Estimated by a model fitted to DFT

Crystal; Space group; Case; Functional; Remark; Result
2H-WSe2; P63/mmc; nearest-neighbor pair of a sulfur atom occupying a selenium site and beryllium at a tungsten site; ML-estimated HSE06; shallow levels aren't counted; -1/-2 charge-state transition energy above the VBM 0.67 eV
C; Fd-3m; single Ni interstitial as a nearest neighbour of one Be atom in place of a host C atom; ML-HSE06; -; binding energy of the pair in charge state -1 3.77 eV
hexagonal GaN; -; C-on-N substitution in the first coordination shell of a single Mo atom replacing Ga; ML-predicted HSE06; -; binding energy at E_F = mid-gap 1.63 eV
diamond cubic Si; Fd-3m; one Li atom in an interstitial position and Te substituting for Si side by side; ML-HSE06; -; binding energy (positive if they attract) (Fermi level at mid-gap) -0.17 eV
InGaZnO4; P2/m; first-neighbour pair formed by interstitial Na and the Na_i defect, an ordered alloy; ML-predicted HSE06; -; association energy for Na_i(+1) + Na_i(+1) → Na_i–Na_i(+2) -0.17 eV
In2O3; Ia-3; Na(In) diffusing via V(In) [-5], bixbyite; ML-r2SCAN; -; diffusion barrier 1.91 eV
monoclinic HfO2; -; Si-on-O substitution and Sc substituting for Hf on neighbouring sites; ML-HSE06; -; binding energy (positive if they attract) (Sc_Hf(-1) + Si_O(+6) → Sc_Hf–Si_O(+5)) 2.03 eV
SiGe, ordered as zinc blende (the real alloy is random); -; Li at an interstitial site in the first coordination shell of the C interstitial; ML-predicted HSE06; shallow levels aren't counted; position of the 0/-1 level above the VBM 0.59 eV